# ML estimates for known or invented materials (not calculations)

ML-r²SCAN+U run on AlMoF6 (R-3) finished: zero-point vibrational energy = 62.8 meV per atom
ML-r²SCAN+rVV10 run on RbNaSe (P4/nmm) finished: zero-point vibrational energy = 21.1 meV per atom
ML-DFT-r2SCAN run on SmPd2B (P6222) finished: zero-point vibrational energy = 37.6 meV per atom
ML-r²SCAN+U run on FeCrRhO4 (Imma) finished: zero-point vibrational energy = 71.7 meV per atom